At the ML-r2SCAN+rVV10 level, Bi6Cd2IrMg24Sb3Sr8 (No. 123) shows an energy of formation of -0.48 eV/atom. According to ML-r2SCAN+rVV10, melt-quenched amorphous (HfO2)0.671(Lu2O3)0.176(ZrO2)0.153 (remark: a learned potential made the glass) has a Young's modulus of 139 GPa. According to ML-r2SCAN+rVV10, PdSb12Se3Sn4Te3 (No. 25) has a plasma frequency of 2.70 eV. According to ML-HSE06, lithium indium vanadium oxide (Li3InV2O8) (No. 82) has a predicted band gap of 4.91 eV.